Estimates, from a fitted model

# ML-estimated room-temperature thermal conductivity [W/(m K)]; ML-estimated volume per atom [Å³]
Li9Ca2ZnAs5: 2.64 17.88
Sn2Cd5O3: 12.2 18.53
Zn4KAs3: 1.66 22.0
Cu3NbS3.15Se0.85: 2.97 20.7
Gd2Hf2O6.95S0.05 (Fd-3m, No. 227): 1.67 13.39
Ti2YTlO6: 1.71 12.64
PrAl3S6: 1.19 21.0
Cd3CrSi3P8: 3.00 19.87
RbBiTe2: 0.68 38.0
Bi2Hf2S7 (Fd-3m): 0.97 23.7
NaH4FeC2ClO6: 1.53 11.52
Au3GdSr4O10 (Cm, No. 8): 1.59 15.07
S3Tl2: 0.74 25.8
Cd0.61Zn0.39Te: 2.38 31.2
TlRbBrCl: 0.445 34.7
PdBr: 8.1 22.7
GdYO3: 2.88 14.51
Ir2Ga2Ca5O12: 2.53 11.99
Au3SGa5: 19.2 18.34
Ni3Ga16Sm4: 32.1 18.03
Cu0.55Li0.02Ag0.38InTe2: 1.51 30.9
RbHgPS3: 0.59 27.0
SnBeP2: 19.3 19.68
Ag2CrAl3Se4S3: 0.70 21.8
CuCa2Ge2O7: 3.07 13.58
VBTe3 (R-3, No. 148): 2.19 23.7
PrNaS2: 2.54 24.4
SrPdZr: 9.6 25.7
CdSiP0.2As1.8: 3.01 23.2
BaFe1.98As2Mo0.02: 2.47 20.4
CuI2: 1.48 32.1
WSmC6S3N9: 2.58 18.75